Estimated by a model fitted to DFT

m-hafnia, As–In complex (As$_\text{O}$–In$_\text{Hf}$) by ML-predicted HSE06 -> binding energy E$_{b}$ (As$_\text{O}$ (q = 0) + In$_\text{Hf}$ (q = -1) → (As$_\text{O}$–In$_\text{Hf}$) (q = -1), energy cost of separating the pair) 0.48 eV
zincblende gallium phosphide (space group F$\bar{4}$3m), Be–S complex (Be$_\text{Ga}$–S$_\text{P}$) by estimated HSE06 -> binding energy E$_{b}$ (neutral pair from neutral constituents, energy cost of separating the pair) 2.86 eV
2H-tungsten diselenide (space group P6$_{3}$/mmc), Re–Se complex (Re$_\text{W}$–Se$_\text{W}$) by surrogate HSE06 -> binding energy E$_{b}$ (Fermi energy at the valence band edge, energy cost of separating the pair) 0.04 eV
zinc-blende GaAs (space group F-43m), Fe on Ga's site next to Sc on Ga's site by ML-predicted HSE06 -> binding energy E$_{b}$ (Fermi energy at the conduction band edge, energy cost of separating the pair) 0.05 eV
cubic Y2O3 (space group Ia-3), Mg on Y's site next to interstitial Mn by ML-predicted HSE06 -> binding energy E$_{b}$ (neutral pair from neutral constituents, energy cost of separating the pair) 3.57 eV
monoclinic zirconium dioxide (space group P2$_{1}$/c), Be–W complex (Be$_\text{Zr}$–W$_\text{Zr}$) by ML-predicted HSE06 -> binding energy E$_{b}$ (Fermi level at the host's own trapped hole's level, energy cost of separating the pair) 0.05 eV
3C-silicon carbide (space group F$\bar{4}$3m), Cu–F complex (Cu$_\text{i}$–F$_\text{i}$) by ML-estimated HSE06 -> binding energy E$_{b}$ (Fermi energy at the valence band edge, energy cost of separating the pair) 0.01 eV
zincblende zinc sulphide (space group F$\bar{4}$3m), Nb–Sc complex (Nb$_\text{Zn}$–Sc$_\text{Zn}$) by ML-estimated HSE06 -> binding energy E$_{b}$ (Nb$_\text{Zn}$ (q = +1) + Sc$_\text{Zn}$ (q = +1) → (Nb$_\text{Zn}$–Sc$_\text{Zn}$) (q = +2), energy cost of separating the pair) -0.26 eV
wurtzite AlN (space group P63mc), O on N's site next to Re on Al's site by ML-estimated HSE06 -> binding energy E$_{b}$ (O$_\text{N}$ (q = +1) + Re$_\text{Al}$ (q = +3) → (O$_\text{N}$–Re$_\text{Al}$) (q = +4), energy cost of separating the pair) -2.19 eV
θ-aluminum oxide, Te–Zn complex (Te$_\text{O}$–Zn$_\text{Al}$) by estimated HSE06 -> binding energy E$_{b}$ (Te$_\text{O}$ (q = +2) + Zn$_\text{Al}$ (q = 0) → (Te$_\text{O}$–Zn$_\text{Al}$) (q = +2), energy cost of separating the pair) 2.27 eV
α-quartz silica (space group P3$_{2}$21), Lu–S complex (Lu$_\text{Si}$–S$_\text{O}$) by surrogate HSE06 -> binding energy E$_{b}$ (Fermi energy at the valence band edge, energy cost of separating the pair) 4.56 eV
cubic CaF$_{2}$ (calcium fluoride) (space group Fm$\bar{3}$m), Sn–H complex (Sn$_\text{Ca}$–H$_\text{i}$) by ML-HSE06 -> binding energy E$_{b}$ (Fermi energy at the conduction band edge, energy cost of separating the pair) -0.11 eV
zincblende SiGe (space group F$\bar{4}$3m), P–Cr complex (P$_\text{Si}$–Cr$_\text{i}$), an ordered alloy by ML-estimated HSE06 -> binding energy E$_{b}$ (P$_\text{Si}$ (q = +1) + Cr$_\text{i}$ (q = 0) → (P$_\text{Si}$–Cr$_\text{i}$) (q = +1), energy cost of separating the pair) 0.23 eV
β-silicon nitride, Ti–Y complex (Ti$_\text{Si}$–Y$_\text{Si}$) by surrogate HSE06 -> binding energy E$_{b}$ (Ti$_\text{Si}$ (q = 0) + Y$_\text{Si}$ (q = 0) → (Ti$_\text{Si}$–Y$_\text{Si}$) (q = 0), energy cost of separating the pair) 0.25 eV
bixbyite indium(III) oxide, Cu–La complex (Cu$_\text{In}$–La$_\text{In}$) by ML-HSE06 -> binding energy E$_{b}$ (Fermi energy at mid-gap, energy cost of separating the pair) 0.4 eV
monoclinic InGaZnO$_{4}$ (IGZO) (space group P2/m), La–W complex (La$_\text{Ga}$–W$_\text{In}$), an ordered alloy by surrogate HSE06 -> binding energy E$_{b}$ (Fermi energy at the conduction band edge, energy cost of separating the pair) 0.15 eV
wurtzite gallium nitride, Si–Te complex (Si$_\text{Ga}$–Te$_\text{N}$) by ML-estimated HSE06 -> binding energy E$_{b}$ (Fermi energy at the valence band edge, energy cost of separating the pair) -0.79 eV
zincblende indium phosphide (space group F$\bar{4}$3m), Ge–Sn complex (Ge$_\text{In}$–Sn$_\text{In}$) by surrogate HSE06 -> binding energy E$_{b}$ (neutral pair from neutral constituents, energy cost of separating the pair) -0.3 eV
cuprite copper(I) oxide, In–Mg complex (In$_\text{Cu}$–Mg$_\text{Cu}$) by ML-HSE06 -> binding energy E$_{b}$ (Fermi energy at the conduction band edge, energy cost of separating the pair) -0.41 eV
c-boron nitride, I–S complex (I$_\text{N}$–S$_\text{N}$) by ML-HSE06 -> binding energy E$_{b}$ (Fermi energy at mid-gap, energy cost of separating the pair) -1.49 eV
CuAu-I ordered InGaAs$_{2}$, C–Y complex (C$_\text{As}$–Y$_\text{In}$), an ordered alloy by estimated HSE06 -> binding energy E$_{b}$ (Fermi energy at the valence band edge, energy cost of separating the pair) 0.17 eV
beta-gallium(III) oxide (space group C2/m), Sn–Cu complex (Sn$_\text{Ga}$–Cu$_\text{i}$) by ML-predicted HSE06 -> binding energy E$_{b}$ (Fermi energy at the conduction band edge, energy cost of separating the pair) 0.8 eV
monoclinic HfZrO$_{4}$ (HZO) (space group Pc), vacancy–N complex (V$_\text{O}$–N$_\text{i}$), an ordered alloy by ML-HSE06 -> binding energy E$_{b}$ (V$_\text{O}$ (q = -1) + N$_\text{i}$ (q = -1) → (V$_\text{O}$–N$_\text{i}$) (q = -2), energy cost of separating the pair) 1.02 eV
diamond cubic silicon, Fe–Si complex (Fe$_\text{i}$–Si$_\text{i}$) by ML-predicted HSE06 -> binding energy E$_{b}$ (Fe$_\text{i}$ (q = +1) + Si$_\text{i}$ (q = +1) → (Fe$_\text{i}$–Si$_\text{i}$) (q = +2), energy cost of separating the pair) 0.79 eV
zircon-type hafnium silicate, B–Te complex (B$_\text{Si}$–Te$_\text{O}$) by ML-HSE06 -> binding energy E$_{b}$ (B$_\text{Si}$ (q = 0) + Te$_\text{O}$ (q = +2) → (B$_\text{Si}$–Te$_\text{O}$) (q = +2), energy cost of separating the pair) 3.43 eV
α-tin monoxide (space group P4/nmm), vacancy–Be complex (V$_\text{O}$–Be$_\text{i}$) by surrogate HSE06 -> binding energy E$_{b}$ (neutral pair from neutral constituents, energy cost of separating the pair) 0.96 eV
tetragonal SrTiO3 (space group I4/mcm), Ag on Sr's site next to In on Ti's site by ML-HSE06 -> binding energy E$_{b}$ (Fermi energy at the conduction band edge, energy cost of separating the pair) -0.06 eV
wurtzite zinc oxide, K–Mn complex (K$_\text{i}$–Mn$_\text{i}$) by surrogate HSE06 -> binding energy E$_{b}$ (neutral pair from neutral constituents, energy cost of separating the pair) 0.22 eV
zinc-blende CdTe (space group F-43m), As on Cd's site next to P on Te's site by estimated HSE06 -> binding energy E$_{b}$ (neutral pair from neutral constituents, energy cost of separating the pair) 1.85 eV